Approximate values from a learned model for possibly hypothetical materials.

When a nitrogen vacancy in Al$_2$GaN$_3$ (Cc) is calculated with ML-HSE06 (remark: further charges may be stable), the transition level above valence band (0/-1) is 4.09 eV.

When a film of a-Al$_2$Dy$_2$O$_7$ on GaAs is calculated with ML-r²SCAN with hybrid band edges (remark: a learned potential made the glass; this method failed a lab check; 4f levels left out), the electron barrier is 2.20 eV.

When a-Hf-Zr-Mg-Lu-O (cation ratio Hf:Zr:Mg:Lu = 59:21:17:3) is calculated with ML-r²SCAN with HSE06's shift (remark: a learned potential made the glass; this method failed a lab check), the predicted Tauc gap is 5.39 eV.

We ran ML-r²SCAN on B$_{22}$C$_4$Si$_3$ (Cm) and found that its energy of formation is -0.09 eV per atom.

When a Ru$_3$Sc/a-SiO$_2$ gate stack is calculated with ML-r²SCAN (remark: a learned potential made the glass; this method failed a lab check), the effective work function is 3.81 eV.

When AlGd$_{24}$La$_7$O$_{48}$ (R$\bar{3}$) is calculated with ML-HSE06, the energy of formation is -3.52 eV per atom.

When amorphous Ge31Ga24Ag5As40 is calculated with ML-r²SCAN with HSE06's shift (remark: a learned potential made the glass; this method failed a lab check), the predicted Tauc gap is 0.57 eV.

When zirconium at the lutetium position in lutetium tantalate (I4$_1$/a) is calculated with ML-r²SCAN with HSE06 band edges (remark: further charges may be stable), the transition level above valence band (+1/0) is 5.06 eV.

When sulfur at the phosphorus position in BaP$_{10}$Si$_7$ (P1) is calculated with ML-HSE06 (remark: further charges may be stable), the transition level above valence band (+1/0) is 1.35 eV.

When the β-Ga$_{0.75}$Al$_{1.25}$O$_3$–β-Ga$_{0.5}$Al$_{1.5}$O$_3$ heterointerface (substrate: β-AlGaO$_3$(001)) is calculated with an ML model of a dielectric-dependent hybrid with spin–orbit coupling (remark: this method failed a lab check), the electron barrier from the first layer into the second is 0.19 eV.

When a zinc(II) oxide(11$\bar{2}$0) slab (P6$_3$mc) is calculated with ML-r²SCAN, the ionization potential is 6.07 eV.

We ran ML-r²SCAN+rVV10 on Tl(0001) on Ni2Si(100) (Co2Si structure) (remark: this method failed a lab check) and found that its work of separation is 1.72 J/m².

When NaCd2Cr2F11 (I4/mmm) is calculated with ML-HSE06, the predicted band gap is 5.24 eV.

We ran ML-r²SCAN with HSE06 band edges on magnesium at the copper position in Cu$_3$NbS$_2$Se$_2$ (Cmm2) (remark: further charges may be stable) and found that its transition level above valence band (+1/0) is 1.62 eV.

We ran ML-r²SCAN on a-Si-Y-Sc-O (cation ratio Si:Y:Sc = 61:29:10) (remark: a learned potential made the glass) and found that its formation energy is -3.24 eV/atom.

We ran ML-r²SCAN+rVV10 with HSE06 band edges on InGaSb$_2$ (100) [zincblende (110)] covered by Al (111) (remark: this method failed a lab check) and found that its electron barrier is -0.03 eV.

When Ga$_3$Li$_6$Pt (P2$_1$/m) is calculated with ML-r²SCAN, the predicted band gap is 0.00 eV.

When Ag$_2$GeHgS$_3$Te (Cm) is calculated with ML-GW (G0W0 from HSE06), the predicted band gap is 1.04 eV.

When NiAl (110)/Ta$_2$O$_5$ (111) is calculated with ML-r²SCAN+rVV10 with HSE06 band edges, the electron barrier is 0.85 eV.

We ran ML-r²SCAN+rVV10 on a-Si-Zr-P-O (cation ratio Si:Zr:P = 73:15:12) (remark: a learned potential made the glass) and found that its Young's modulus is 64 GPa.

When dilute-limit As incorporation in tin (Fd$\bar{3}$m) is calculated with ML-r²SCAN, the heat of solution from its element is 0.19 eV.

We ran ML-r²SCAN+rVV10 with HSE06 band edges on RuAl (110)/Li$_2$CO$_3$ (001) and found that its electron barrier is 3.80 eV.

We ran ML-HSE06 on MgMnF5 (P-1) and found that its predicted band gap is 3.94 eV.

We ran ML-r²SCAN+rVV10 on amorphous B48K29Si14Pt9 oxide (remark: a learned potential made the glass) and found that its density is 2.66 g/cm³.